| crystal | symmetry | method | result |
|---|---|---|---|
| CoAuO4 | Imma | ML-HSE06 | electronic dielectric constant 7.25 |
| ZnSnSiO5 | P2 | ML-HSE06 | electronic dielectric constant 3.20 |
| Sr2Ca5NpO10 | I2_12_12_1 | ML-r2SCAN and HSE06 | electronic dielectric constant 3.41 |
| NiSiCr4S8 | F-43m | ML-HSE06 | electronic dielectric constant 9.5 |
| Ac2CoMoO6 | Fm-3m | ML-HSE06 | electronic dielectric constant 5.66 |
| Sr2HfO4 | Pbam | ML-r2SCAN | r2SCAN-calculated ε_inf 3.74 |
| Ba6P3N | R-3 | ML-r2SCAN and r2SCAN+rVV10 | electronic dielectric constant 6.54 |
| CsHoCdTe3 | Cmcm | ML-HSE06 | electronic dielectric constant 5.98 |
| barium chloride | P2_13 | ML-PBE0 | electronic dielectric constant 2.95 |
| cesium pertechnetate | Pnma | ML-r2SCAN | r2SCAN-calculated ε_inf 2.64 |
| RbLiZnGeS4 | P3m1 | ML-r2SCAN | r2SCAN-calculated ε_inf 4.33 |
| AgFe2InTe4 | I-42m | ML-r2SCAN+rVV10 and PBEsol+U | electronic dielectric constant 11.3 |
| B2BeRhO6 | P2_1/c | ML-HSE06 | electronic dielectric constant 5.46 |
| SrB2SnO6 | R-3 | ML-HSE06 | electronic dielectric constant 2.94 |
| magnesium ferrite | Cmcm | ML-PBEsol+U | electronic dielectric constant 6.89 |
| BaLiAuGeS4 | C2 | ML-HSE06 | electronic dielectric constant 5.12 |
| CdZn4Se4S | Imm2 | ML-r2SCAN | r2SCAN-calculated ε_inf 6.22 |
| Si3PbC2O10 | P2_1/c | ML-HSE06 | electronic dielectric constant 2.71 |
| YAgSeTe | P2_1 | ML-r2SCAN | electronic dielectric constant 9.1 |
| gadolinium zirconate | Fd-3m | ML-r2SCAN0 | electronic dielectric constant 3.93 |
| LiTbS2 | R-3m | ML-r2SCAN | electronic dielectric constant 5.42 |
| barium hydroxybromide | C2/m | ML-r2SCAN | electronic dielectric constant 2.93 |
| ZrBe16Ge15As32 | P-4 | ML-r2SCANh | electronic dielectric constant 10.5 |
| ScAl7O12 | R3 | ML-r2SCAN | r2SCAN-calculated ε_inf 3.31 |